Rough figures, taken from calculations and perturbed at random

α-Al₂O₃, (Ga_Al–Zn_Al) defect complex
functional: approximate HSE06 hybrid DFT
binding energy (positive if they attract) (Ga_Al(0) + Zn_Al(+1) → Ga_Al–Zn_Al(+1)): 0.11 eV